Output of a DFT surrogate for materials that may not exist (not simulated directly)

With ML-r2SCAN meta-GGA, we obtain for V4YLa3O16(010) surface (C222) an ionization energy of 7.47 eV.

Calculations on amorphous As21Sb12In11Se56 with ML-r2SCAN with HSE06's shift (remark: a learned potential made the glass; this method failed a lab check) yield an estimated Tauc gap of 1.41 eV.